Wherever a method is named below, the value is a machine-learned estimate of what it would give, not a calculation or measurement. Some random noise has been added.

For interstitial copper at the ScSi/Si(111) interface (remark: an idealized interface), the bulk-to-interface transfer energy (dopant energy at the best interface site minus that in the semiconductor) at the ML-predicted r2SCAN meta-GGA level of theory is -1.2 eV.
The best-site segregation energy obtained with ML-predicted r2SCAN meta-GGA for an interface between V3Pd and Si(111) containing boron occupying one Si site (remark: an idealized interface) is about -0.40 eV.
Our ML-predicted r2SCAN meta-GGA estimate of the interfacial segregation energy (energy at the preferred interface site, taking the semiconductor interior as zero) for the Mg_Si substitutional defect located at the SiGe(001)/OsO2 boundary (remark: an idealized interface) is about -3.3 eV.
Checked the ML-predicted r2SCAN meta-GGA segregation energy per dopant atom for an interstitial silver atom at the interface between Nb3Ge and Si(001) (remark: an idealized interface) and got -2.1 eV.
The ML-predicted r2SCAN meta-GGA functional places the dopant segregation energy for the selenium-on-Si substitution at the Er/Si(111) interface (remark: an idealized interface) at about -1.2 eV.
The table lists the ML-predicted r2SCAN meta-GGA segregation energy per atom (most stable interface position minus a position inside the semiconductor) for one silver atom in an interstitial position sitting between the ErBi film and the Si(111) surface (remark: an idealized interface) as -2.8 eV.
For the ScNiGa2 (relaxed from COD 1522446)/Si(001) interface with interstitial scandium (remark: an idealized interface), the ML-predicted r2SCAN meta-GGA interface segregation energy (lowest-energy interface site minus semiconductor bulk site) is -2.2 eV.
Estimated energy of segregation (dopant at the optimal interface site minus dopant in the semiconductor) for a substitutional zinc atom at the buried interface of NiSi-covered Ge(111) (remark: an idealized interface) (ML-predicted r2SCAN meta-GGA): -0.6 eV.
Modelling the sulfur interstitial at the interface between TiSi and SiGe(001) (remark: an idealized interface) with ML-predicted r2SCAN meta-GGA, one finds that the interfacial segregation energy is -2.0 eV.
The ML-predicted r2SCAN meta-GGA data give the best-site segregation energy (interface minus semiconductor interior) for the C_i defect at the SiGe(001) face beneath a layer of Pt2Si (remark: an idealized interface) as about -0.63 eV.
When one palladium atom in an interstitial position at the boundary between Si(001) and a film of Cr (remark: an idealized interface) is treated with ML-predicted r2SCAN meta-GGA, the segregation energy (energy change on moving the dopant from inside the semiconductor to its most stable interface site) is -1.7 eV.
The ML-predicted r2SCAN meta-GGA prediction for the segregation energy (dopant energy at the best interface site minus that inside the semiconductor) of the Bi_Ge substitutional defect at the interface that Ge(001) forms with Ca5Ge3 (relaxed from COD 1525750) (remark: an idealized interface) is -1.23 eV.
Evaluating the bulk-to-interface segregation energy for a substitutional antimony atom at the plane of contact between Ca and Si(111) (remark: an idealized interface) with ML-predicted r2SCAN meta-GGA gives -1.1 eV.
